Compound	Symmetry	Case	Theory	Result
SrCu4Ni8	#139	-	ML-r2SCAN meta-GGA	single-crystal elastic constant C66 52.2 GPa
ScTiIn2	I-42m	-	ML-r2SCAN meta-GGA	predicted Eg^SOC 0.00 eV
praseodymium(III) formate (Pr(HCO2)3)	#160	-	ML-r2SCAN meta-GGA	effective e33 along the optimum direction 0.39 C m⁻²
FrGa(NH2)4 (001) surface	#85	-	ML-r2SCAN+rVV10	predicted surface band gap 3.48 eV
Sc4Au3Pd	#123	-	ML-r2SCAN meta-GGA	mean acoustic wave velocity 2.30 km s⁻¹
Al2Te2O	#109	-	ML-r2SCAN+rVV10	lattice vibrational free energy at 600 K -126 meV atom⁻¹
Sn6S (20-1) surface	#15	-	ML-r2SCAN meta-GGA	mean of the two principal surface stresses (tension positive) 0.28 N/m
Ti3In5Si3Sn2Pt2	P4/nmm	-	ML-r2SCAN meta-GGA	atomisation energy per atom 4.20 eV atom⁻¹
Hf4Ni2N	#227	-	ML-r2SCAN meta-GGA	lightness (L*) 73.5
auric chloride (AuCl3)	#148	-	ML-r2SCAN+U+rVV10	predicted ∂Eg/∂(ln V) 0.81 eV
CaMnSi2O6	C2/c	-	ML-r2SCAN+U	fractional change in magnetic moment per fractional change in volume 0.04
YSc2SbO8	#65	-	ML-r2SCAN meta-GGA	Frohlich constant for electrons 3.13
ErMoB4	Pbam	-	ML-r2SCAN meta-GGA	hole effective mass along the c axis 0.277 m_e
Sr3Mn4	#71	-	ML-r2SCAN meta-GGA	largest intraband plasma frequency 2.21 eV
FeBiSbS4	#12	at 300 K	ML-r2SCAN meta-GGA	heat-capacity-weighted mean anharmonic linewidth relative to frequency (%) 5.83
ErPdZn2	#2	-	ML-r2SCAN meta-GGA	DOS at the Fermi level 0.402 per eV per atom
LaHfPt	P4/nmm	neutral Hf vacancy	ML-r2SCAN meta-GGA	change in net magnetic moment per vacancy -0.004 μB
Ba2Pt3CuSb4	#115	-	ML-r2SCAN meta-GGA	longitudinal wave speed cL 3.59 km s⁻¹
SrMg6Ge2	#123	-	ML-r2SCAN meta-GGA	lowest plasmon energy ħω_pl 12.1 eV
Tl5AtCl4	#12	-	ML-r2SCAN+rVV10	energy offset between the first and second valence bands 0.448 eV
NaAgZnI4	Imma	-	ML-r2SCAN meta-GGA	hole effective mass along the c axis 1.88 m_e
SrCa3Mg4Cd8S16	#7	-	ML-r2SCAN meta-GGA	longitudinal wave speed cL 4.61 km s⁻¹
RaBa(O2)2	#65	-	ML-r2SCAN meta-GGA	wavenumber of the highest-lying longitudinal polar phonon 813 cm-1
Ca3Au4Zn4	#71	-	ML-r2SCAN meta-GGA	volume-normalized absorption cross section of a small nanosphere in water (400–700 nm) 26.5 μm²/μm³
NaNbGe3W3O15	P-1	-	ML-r2SCAN and HSE06	birefringence 0.239
Si0.5Ge0.5/Si0.09375Ge0.90625 on Ge0.9Sn0.1(001)	-	-	ML-HSE06 + spin-orbit coupling	predicted band gap Eg of the second layer 0.537 eV
Sc4PbSnN	#63	-	ML-r2SCAN meta-GGA	resistivity–mean free path product (ρλ) 30.1 ×10⁻¹⁶ Ω m²
HfNbZrP	#164	-	ML-r2SCAN meta-GGA	mean imaginary dielectric constant ε₂ due to interband transitions at wavelengths of 800 to 2500 nm 39.7
Fr2PuO3	#36	-	ML-r2SCAN+rVV10 shifted to the HSE06 gap	n(589 nm) 1.94
KH2C6I2O3F	P21/m	(100) surface, from the bulk band edges	ML-r2SCAN+rVV10	electron affinity χ 2.58 eV
NaMg4(AsO4)3	#81	-	ML-r2SCAN shifted to the HSE06 gap	predicted absorption onset relative to the band gap 0.232 eV
Ba6Sr3AlCd3P9	#1	-	ML-r2SCAN+rVV10	mean acoustic wave velocity 2.64 km s⁻¹